Estimated by a model fitted to DFT

| compound | functional | remark | interfacial work of separation [J m⁻²] |
|---|---|---|---|
| CuAu(101)/HfGeO4(001) interface | ML-r²SCAN+rVV10 | this method failed a lab check: a work of adhesion's change between two substrates | 0.75 |
| Fm-3m Cu(100) on P6/mmm TaB2(10-11) | ML-r²SCAN+rVV10 | - | 2.89 |
| Ba2PbO4(001) [I4/mmm]/ZnCr2O4(100) [Fd-3m] junction | ML-r²SCAN+rVV10 | - | 1.55 |
| CoPt(101) [P4/mmm]/NbO(110) [Pm-3m] junction | ML-r²SCAN+rVV10 | - | 2.02 |
| HfRu(100) [Pm-3m]/Nb5B6(010) [Cmmm] junction | ML-r²SCAN+rVV10 | - | 6.81 |
| Cu2ZnSnS4(100) [I-4]/BiOCl(001) [P4/nmm] junction | ML-r²SCAN+rVV10 | - | 0.25 |
| Pt3Sn(111) on Si-ended La2SiO5(010) (X1 oxyorthosilicate structure) | ML-r²SCAN+rVV10 | this method failed a lab check: a work of adhesion's change between two substrates | 0.9 |
| DyH2(111) [Fm-3m]/Fe4N(111) [Pm-3m] junction | ML-r²SCAN+rVV10 | - | 2.69 |
| Nb3Te(111) [Pm-3n]/TiSi2(001) [Fddd] junction | ML-r²SCAN+rVV10 | - | 3.62 |
| InGaSb2(001) [P-4m2] [zincblende (100)]/CaCd2Sb2(10-11) [P-3m1] junction | ML-r²SCAN+rVV10 | - | 0.64 |
| Pm-3m ErMg(111) on Fm-3m LaH2(111) | ML-r²SCAN+rVV10 | - | 1.5 |
| BaSiO3(001) [P2_12_12_1]/NaRhO2(10-14) [R-3m] junction | ML-r²SCAN+rVV10 | - | 0.7 |
| Ni2In3(0001) [P-3m1]/ZrNi3(0001) [P6_3/mmc] junction | ML-r²SCAN+rVV10 | - | 2.78 |
| Ti3AlC2(0001) [P6_3/mmc]/6H SiC(0001)B junction | ML-r²SCAN+rVV10 | this method failed a lab check: work of separation | 6.17 |
| YRh2(110) [Fd-3m]/Cu2SiS3(010) [Cc] junction | ML-r²SCAN+rVV10 | this method failed a lab check: work of separation | 2.18 |
| HgIn(11-20) [R-3m]/ZnSe(110) [F-43m] junction | ML-r²SCAN+rVV10 | this method failed a lab check: work of separation | 0.57 |
| Os(0001) [P6_3/mmc]/TlSbTe2(01-12) [R-3m] junction | ML-r²SCAN+rVV10 | this method failed a lab check: work of separation | 1.95 |
| AuSn4(010) [Ccce]/BAs(100) [F-43m] junction | ML-r²SCAN+rVV10 | this method failed a lab check: work of separation | 1.67 |
| BeF2(10-11) [P3_121]/Na2S(110) [Fm-3m] junction | ML-r²SCAN+rVV10 | - | 1.25 |
| Cu(001)/PbO(001) interface | ML-r²SCAN+rVV10 | this method failed a lab check: a work of adhesion's change between two substrates | 0.85 |
| Fm-3m Al(111) on P3112 V6C5(0001) | ML-r²SCAN+rVV10 | - | 4.07 |
| PtGe(001) [Pnma]/NbN(10-12) [P-6m2] junction | ML-r²SCAN+rVV10 | - | 3.71 |
| Fd-3m Si(100) on P63/mmc MoS2(0001) | ML-r²SCAN+rVV10 | - | 0.68 |
| TiAl3(112) [I4/mmm]/LuIr2(100) [Fd-3m] junction | ML-r²SCAN+rVV10 | - | 4.46 |
| PaAs(100) [Fm-3m]/TiO2(100) [P4_2/mnm] junction | ML-r²SCAN+rVV10 | this method failed a lab check: work of separation | 1.66 |
| LaGa2(10-11) [P6/mmm]/InGaAs2(100) [P-4m2] [zincblende (110)] junction | ML-r²SCAN+rVV10 | this method failed a lab check: work of separation | 1.48 |
| Sc2Si2O7(110) [C2/m]/Li2CeP2(0001) [P-3m1] junction | ML-r²SCAN+rVV10 | - | 0.64 |
| TiN(001) on TaSi2(11−21) (C40 structure) | ML-r²SCAN+rVV10 | this method has passed no lab check, and failed one on pairs that react | 2.38 |
| K(110)/tetragonal zirconia-type HfO2(101) interface | ML-r²SCAN+rVV10 | this method failed a lab check: a work of adhesion's change between two substrates | 0.67 |
| Rh(110) [Fm-3m]/HfSiO4(110) [I4_1/amd] junction | ML-r²SCAN+rVV10 | this method failed a lab check: work of separation | 1.09 |
| Pd(001) on TaN-ended TaN(0001) (ε-TaN structure) | ML-r²SCAN+rVV10 | this method has passed no lab check, and failed one on pairs that react | 2.65 |
| ZnSnAs2(110) [I-42d]/CaS(100) [Fm-3m] junction | ML-r²SCAN+rVV10 | - | 0.51 |